Rough figures, taken from calculations and perturbed at random.

With exchange and correlation described by approximate hybrid DFT (HSE06), the transition level above valence band (+1/0) for the In_Si-Coᵢ associate in elemental silicon-I (remark: at or just beyond a band edge in HSE06) is -0.1 eV.
For ZrSSe on PtSeS (remark: this method failed a lab check: barrier for holes), the hole barrier from the lower sheet into the upper at the approximate r2SCAN+rVV10 with HSE06 band edges level of theory is 0.0 eV.
The approximate r2SCAN with HSE06 band edges hole barrier for ZrSi/Ge(111) is about -0.2 eV.
Note on substitutional Bi on Ge or Si sites at the Si₀.₅Ge₀.₅/Ge(001) interface (1.55 x 10^14 cm^-2) (remark: the alloy is an ordered stand-in): segregation energy (from the interior of Ge) with approximate hybrid DFT (HSE06) is -0.1 eV.
Turning to migration of the Sc_Hf–V_Hf pair in polar orthorhombic hafnium(IV) oxide (5- charge state) (remark: The guest and the vacancy have formal charges of one sign, so they may repel, and be kept together only by the definition; The r2SCAN search in 96 sites also met a path whose top is at only about 2.2 eV), the approximate hybrid DFT (HSE06) top of the highest hop in which the guest moves amounts to 1.4 eV.
Approximate r2SCAN (VASP, relaxed) puts the shift of the electron barrier for C for Ge in plane 1 (site 2, with 4 Ge as neighbours) at a contact of amorphous Ni0.50Ge0.50 on Ge, sample 1 at about -0.2 eV.
We consider the Cu_Zn-V_O associate in zincite (zinc monoxide), for which the approximate DFT (r2SCAN) lowest energy found relative to the nearest pair (charge +1, 4.57 Å apart) is about 0.96 eV.
With approximate DFT (r2SCAN), the activation energy of diffusion for migration of the Ti_Ir–V_Ir pair in fcc iridium is 4.1 eV.
For reference, the approximate PBE0 binding energy (positive if they attract) (C_N(-1) + O_N(+1) → C_N–O_N(0)) for the C_N-O_N associate in h-boron nitride is about 1.2 eV.
Using approximate hybrid DFT (HSE06), we find that the binding energy (positive if they attract) (between neutral defects) for the Mg_Ga-V_Ga associate in wurtzite gallium mononitride (P6₃mc) (remark: the host may rearrange around Mg_Ga–v_Ga(0); Mg_Ga–v_Ga can rearrange into a lower defect) is about 0.88 eV.
Based on approximate hybrid DFT (HSE06), the partition energy (inside Si0.75Ge0.25 less inside Si) for H_i at the Si₀.₇₅Ge₀.₂₅/Si(001) heterointerface (1.69 x 10^14 cm^-2) (remark: the alloy is an ordered stand-in) is estimated at 0.04 eV.
Going by approximate DFT (r2SCAN), the energy relative to the main interface site (in place of Ge, in the second atomic layer of Ge) for the Ge/Si(001) heterostructure with an interfacial Ge or Si atom replaced by Zn (1.69 x 10^14 cm^-2) should be about 0.0 eV.
With the approximate DFT (r2SCAN) functional, the upper bound on the migration barrier (in all three dimensions) for interstitial tantalum diffusion in wurtzite zinc monoxide (5+ charge state) (remark: In r2SCAN a form with the displaced host atom further from the guest, or the host further rearranged, lies up to 0.8 eV below the lowest compact form) works out to 1.06 eV.
For interstitial magnesium diffusion in tetragonal strontium titanium trioxide (2+ charge state), the migration barrier (in all three dimensions) expected from approximate DFT (r2SCAN) is 1.0 eV.
Estimated valence offset (film less substrate) for a Rb₂O(111)/orthorhombic BaTiO₃(100) junction (approximate r2SCAN+rVV10 with HSE06 band edges): about 2.07 eV.
What does approximate DFT (r2SCAN) give for the upper bound on the migration barrier (in all three dimensions) of interstitial carbon diffusion in rutile titanium(IV) oxide (4+ charge state)? about 1.8 eV.
As for a SnSe(111) (Cmcm)/ScPtSb(110) junction, the valence offset (film less substrate) with approximate r2SCAN+rVV10 with HSE06 band edges comes out at -0.53 eV.
